These calculated values have been blurred a little, so none is exact.

At the approximate HSE06 level, the complex binding energy ((Zn_Sn–H_i)⁰ formed from Zn_Sn⁻ + H_i⁺, positive = bound) for the complex formed by Zn on the Sn site and an interstitial H atom in rutile SnO2 (No. 136) is about 1.21 eV.
The approximate r²SCAN value of the ΔEm ([0 1 0] direction) for the C–vacancy pair moving on the O sublattice in monoclinic HfO2 (No. 14, q = 0) is 2.7 eV.
For reference, the approximate r²SCAN+rVV10 unrelaxed work of adhesion for monolayer SnSe on Bi(0001) is 0.84 J/m2.
Approximate r²SCAN+rVV10 | Pnma TiSi(210) on P63mc ZnO(10-10) (remark: this method failed a lab check: work of separation) | work of separation | 1.8 J/m2
The value we adopt for the approximate HSE06 complex binding energy (EF = Ev + Eg/2, positive = bound) of the complex formed by Li on the Al site and Sc on the Al site in 2H-AlN is 0.2 eV.
